Values estimated by a neural network for real and hypothetical materials (not first-principles results).

With ML-r2SCAN meta-GGA, we obtain for BiTi3O6 (P-1) a total density of states (TDOS) at E$_F$ of 0.141 per eV per atom.
With ML-r2SCAN+rVV10, we obtain for Y$_4$Na$_5$S$_9$ (P2$_1$) a total density of states (TDOS) at E$_F$ of 0.339 per eV per atom.
With ML-r2SCAN+rVV10, we obtain for Rh$_2$KSb$_2$ (Pnma) a total density of states (TDOS) at E$_F$ of 0.450 per eV per atom.
Calculations on RhLa$_2$Ca (Cmcm) with ML-r2SCAN meta-GGA yield a total density of states (TDOS) at E$_F$ of 0.89 per eV per atom.